| compound | space group | case | functional | remark | result |
|---|---|---|---|---|---|
| crystalline Nb3CaN4 on amorphous Al2O3 | - | - | ML-r2SCAN meta-GGA | a learned potential made the glass | unrelaxed Wad 1.57 J/m^2 |
| Ti3SiC2 on AlGaAs2(001) | - | - | ML-r2SCAN meta-GGA | - | energy per unit interface area -0.70 J/m^2 |
| GaGeBi4Pd2Ru2 | P1, triclinic | - | ML-r2SCAN meta-GGA | - | intrinsic resistivity at 300 K 64 micro-ohm cm |
| a-Ga<sub>37</sub>Ge<sub>23</sub>In<sub>8</sub>Se<sub>32</sub> | - | - | ML-r2SCAN+rVV10 | a learned potential made the glass | material density 5.22 g/cm^3 |
| wolframite-type NiWO4(010) covered by cubic GaP(110) | - | - | ML-r2SCAN+rVV10 | this method failed a lab check | W_sep 0.60 J/m^2 |
| Rh | Fm-3m | dilute Sn solute | ML-r2SCAN meta-GGA | - | heat of solution with respect to the pure elemental solute -0.70 eV |
| Sr16ZrGe15O48 | Fm-3m, cubic | - | ML-r2SCAN meta-GGA | - | ε_inf 4.25 |
| ordered K2.5Na2.5Ir4F | P63/mmc, hexagonal | - | ML-r2SCAN+rVV10, from the Fermi surface | - | ⟨ωp⟩ 3.30 eV |
| BaWO4 | I41/a | Nb on W's site | ML-DD-RSH-CAM | further charges may be stable | (1-/0) acceptor level above the valence band 3.13 eV |
| P2O5 | Pnma | P vacancy | ML-r2SCAN+rVV10 with HSE06 band edges | further charges may be stable | (1-/0) acceptor level above the valence band 3.00 eV |
| Ag2S3 | Fdd2, orthorhombic | antimony substitutional on sulfur | an ML model of the study of a defect (r2SCAN+rVV10, against HSE06's band edges) | further charges may be stable | ΔEf of the defect at midgap under optimal growth conditions for its formation 0.56 eV |
| Cu3Au(111) in contact with MoC(10−10) (tungsten carbide type) | - | - | ML-r2SCAN+rVV10 | this method failed a lab check | W_sep 3.25 J/m^2 |